Machine-learning estimates, not calculations

Crystal  Space group  Case  Theory  Remark  Result
MgO  Fm-3m  interstitial Au diffusion, rock-salt, charge +3  ML-predicted HSE06  -  migration barrier 1.63 eV
zinc-blende GaAs  -  nitrogen at an arsenic site paired with a Zr_Ga substitution  estimated HSE06  -  binding energy (positive if they attract) (Fermi level at the conduction band's bottom) 0.57 eV
rutile TiO2  -  Ta_Ti substitutional defect with substitutional Lu on the Ti site as its nearest neighbour  surrogate HSE06  shallow levels aren't counted  distance of the +2/+1 level below the conduction band 3.1 eV
diamond  -  Fe on interstitial sites with charge +1  surrogate r2SCAN  -  migration barrier 1.34 eV
BN  F-43m  C_B-Mo_B pair  estimated HSE06  shallow levels aren't counted  (+2/+1) level measured from the valence band maximum 2.94 eV
bixbyite In2O3  -  Re_In substitution next to a Sn_In substitution  ML-HSE06  shallow levels aren't counted  thermodynamic charge transition level (+3/+2) from the valence band 2.02 eV
monoclinic ZrO2  -  interstitial Au atom, q = +2  ML-estimated HSE06  -  kinetic barrier to long-range diffusion 3.2 eV
3C-SiC  F-43m  one H atom in an interstitial position immediately neighbouring S occupying one C site  ML-estimated HSE06  -  binding energy (positive if they attract) (between neutral defects) 2.41 eV
Y2O3  Ia-3  Hf migration by the interstitial mechanism, bixbyite, charge +2  ML-HSE06  -  long-range migration barrier 2.15 eV
rutile GeO2  -  first-neighbour pair formed by an interstitial Be atom and one N atom in an interstitial position  surrogate HSE06  -  binding energy associated with Be_i(+2) + N_i(0) → Be_i–N_i(+2) 0.79 eV
WSe2  P63/mmc  0 state of interstitially diffusing Ge, bulk 2H  ML-predicted r2SCAN  -  activation energy for migration 1.08 eV
α-quartz SiO2  -  one Br atom in place of a host O atom as a nearest neighbour of an extra F atom between lattice sites  ML-HSE06  shallow levels aren't counted  transition level above valence band (0/-2) 6.85 eV
zinc-blende InP  -  Na on In's site next to interstitial Co  ML-HSE06  -  binding energy (positive if they attract) (between neutral defects) 2.66 eV
monoclinic HfO2  -  nearest-neighbour pair of substitutional Mg on the Hf site and Se at a site normally held by O  estimated HSE06  -  E_B (neutral) 3.29 eV
beta-Si3N4  -  Si monovacancy next to substitutional Ga on the Si site  ML-predicted HSE06  -  neutral binding energy 0.87 eV
tetragonal SrTiO3  -  1NN complex of a single C interstitial with Be occupying one Sr site  estimated HSE06  -  defect-pair binding energy for Be_Sr(+1) + C_i(+4) → Be_Sr–C_i(+5) 1.71 eV
zinc-blende SiGe  F-43m  Ge vacancy immediately neighbouring one Cu atom in an interstitial position, an ordered alloy  ML-HSE06  -  binding energy (attraction positive) for v_Ge(-1) + Cu_i(+1) → v_Ge–Cu_i(0) 1.73 eV
wurtzite GaN  -  Si on N's site next to Ta on Ga's site  ML-predicted HSE06  -  binding energy (attraction positive) for Si_N(0) + Ta_Ga(+2) → Si_N–Ta_Ga(+2) 0.48 eV
rhombohedral perovskite LaAlO3  -  single Co interstitial and the Fe interstitial on neighbouring sites  ML-HSE06  -  Fermi-level-dependent binding energy at mid-gap 0.2 eV
CaF2  Fm-3m  substitutional O on the F sublattice paired with a Co_i interstitial  surrogate HSE06  shallow levels aren't counted  energy of the +3/+2 transition below the conduction band bottom 8.27 eV
wurtzite ZnO  -  substitutional iron on the zinc sublattice next to phosphorus on the oxygen site  surrogate HSE06  -  Fermi-level-dependent binding energy at the valence band's top -0.34 eV
HfZrO4  Pc  substitutional S on the O sublattice beside Ga in place of one Hf atom, an ordered alloy  ML-predicted HSE06  -  binding energy associated with Ga_Hf(-1) + S_O(+2) → Ga_Hf–S_O(+1) 1.66 eV
GaP  -  Na interstitial carrying total charge +1, zinc-blende  ML-HSE06  -  hopping barrier for long-range diffusion 1.02 eV
ZrSiO4  I41/amd  P at a site normally held by O and the Na_i defect side by side  estimated HSE06  -  binding energy (positive if they attract) (P_O(+1) + Na_i(+1) → P_O–Na_i(+2)) 0.1 eV
wurtzite AlN  -  one Li atom in an interstitial position and the Mn_i defect on neighbouring sites  estimated HSE06  -  pair binding energy (Li_i(+1) + Mn_i(+2) → Li_i–Mn_i(+3)) -0.82 eV
zinc-blende BAs  -  nearest-neighbor pair of an extra, interstitial F atom and an Al_B substitution  estimated HSE06  -  binding energy at E_F = mid-gap 0.36 eV
TiSi2  -  Al_Si-V_Si pair, C54  estimated r2SCAN  -  kinetic barrier to long-range diffusion 1.13 eV
hexagonal La2O3  P-3m1  W on La's site next to interstitial Cu  ML-estimated HSE06  shallow levels aren't counted  transition level for 0/-1 relative to the VBM 4.29 eV
α-SnO  -  F in place of one O atom next to Hf in place of one Sn atom  ML-HSE06  -  neutral-state association energy 0 eV
theta-Al2O3  -  1NN complex of the C_i defect with a single Si atom replacing O  ML-predicted HSE06  shallow levels aren't counted  ε(0/-1) above the valence band maximum 4.54 eV
bromellite (BeO)  -  Lu_Be substitution next to silicon substituting for oxygen  surrogate HSE06  shallow levels aren't counted  +7/+5 level below the conduction band minimum 8.88 eV
Y3Al5O12  Ia-3d  migration of interstitial Ta, garnet, charge +5  ML-predicted r2SCAN  -  long-range migration barrier 1.79 eV